Compound & Symmetry & Functional & Remark & Result \\
\hline
Cd3HgTe3S & I-42m & ML-HSE06 & - & optical dielectric constant 7.55 \\
La$_{3}$Si on a HfO$_{2}$ substrate & - & ML-r²SCAN & a learned potential made the glass; this method failed a lab check & effective gate work function φ$_{m}$,eff 3.26 eV \\